Rough figures, taken from calculations and perturbed at random.

[approximate r²SCAN] The work of separation W_sep without relaxation for a crystalline Zr3Ti electrode on amorphous hafnium oxide, interfacial oxygen 2 nm⁻² (remark: a learned potential made the glass) is about 4.7 J/m2.
The predicted work of separation W_sep without relaxation for largely disordered Pd3La on amorphous ZrO2 with 2 O/nm² between them (remark: a learned potential made the glass), using approximate r²SCAN, is 3.50 J/m2.
We report the approximate r2SCAN+rVV10 ideal work of separation (unrelaxed) for monolayer GeSe on PtTe2 as 0.19 J/m2.
Note on crystalline Zr3NbN4 on amorphous HfO2 with 7 O/nm² between them (remark: a learned potential made the glass): work of separation W_sep without relaxation with approximate r²SCAN is 4.58 J/m2.
Within approximate r²SCAN, the work of separation W_sep without relaxation for crystalline TaTiN2 on amorphous Al2O3 (remark: a learned potential made the glass) comes to 1.01 J/m2.
When a PtV electrode on amorphous hafnium silicate (remark: a learned potential made the glass) is treated with approximate r²SCAN, the work of separation W_sep without relaxation is 1.57 J/m2.
For the ideal work of separation (unrelaxed) for the iridium(111)–1L-HfSe2 interface (remark: the sheet didn't stay whole), the approximate r2SCAN+rVV10 value is about 1.18 J/m2.
This section concerns a largely disordered Ru3Sr electrode on amorphous alumina, interfacial oxygen 7 nm⁻² (remark: a learned potential made the glass), whose work of separation W_sep without relaxation in approximate r²SCAN is 2.63 J/m2.
Modelling the gold(111)–1L-PbI2 interface with approximate r2SCAN+rVV10, one finds that the ideal work of separation (unrelaxed) is about 0.5 J/m2.
Going by approximate r²SCAN, the work of separation W_sep without relaxation for Ta3Si on amorphous ZrO2 (remark: a learned potential made the glass) should be 2.9 J/m2.
Within the approximate r²SCAN approximation, the work of separation W_sep without relaxation for Zn on amorphous HfSiO4 (remark: a learned potential made the glass) takes the value 0.11 J/m2.
